Estimated by a model fitted to DFT

[estimated r2SCAN+rVV10] In2O3(100)/Ba2HfS4(001) interface: work of separation = 1.17 J/m²
[estimated r2SCAN+rVV10] Ga(111)/LuMg(110) interface: work of separation = 2.5 J/m²
[estimated r2SCAN+rVV10] rock-salt NbN(100)/Pm(0001) interface: work of separation = 2.34 J/m²
[estimated r2SCAN+rVV10] WC(11-20)/Pt2Si(101) interface: work of separation = 3.37 J/m²
[estimated r2SCAN+rVV10] Fm-3m Cu(111) on Pm-3m Cu3Au(100): work of separation = 3.48 J/m²
[estimated r2SCAN+rVV10] LaInO3(001)/LaLuO3(100) interface: work of separation = 2.59 J/m²
[estimated r2SCAN+rVV10] Sb(0001) in contact with La-ended La2SiO5(010) (remark: this method failed a lab check: a work of adhesion's change between two substrates): work of separation = 0.41 J/m²
[estimated r2SCAN+rVV10] P42/mnm RuO2(100) on C2/m Ga4GeO8(001) (remark: this method failed a lab check: work of separation): work of separation = 1.51 J/m²
[estimated r2SCAN+rVV10] P21/m Ta2Se3(10-1) on P4132 Ta3Al2C(100): work of separation = 1.61 J/m²
[estimated r2SCAN+rVV10] Sc2C(0001)/tetragonal MoO2(101) interface: work of separation = 3.99 J/m²
[estimated r2SCAN+rVV10] TiAl(110)/Sb2Se3(101) interface (remark: this method failed a lab check: work of separation): work of separation = 1.63 J/m²
[estimated r2SCAN+rVV10] Pd(111) in contact with ZrSi(111) (remark: this method has passed no lab check, and failed one on pairs that react): work of separation = 4.06 J/m²
[estimated r2SCAN+rVV10] F-43m SiC(100) on F-43m HfPdSn(110): work of separation = 4.3 J/m²
[estimated r2SCAN+rVV10] Im-3m Li(110) on Pm-3m YB6(110): work of separation = 2.51 J/m²
[estimated r2SCAN+rVV10] Er(0001)/Ca5P3O12F(0001) interface (remark: this method failed a lab check: work of separation): work of separation = 1.34 J/m²
[estimated r2SCAN+rVV10] Ta5B6(010)/TaP(001) interface: work of separation = 5.53 J/m²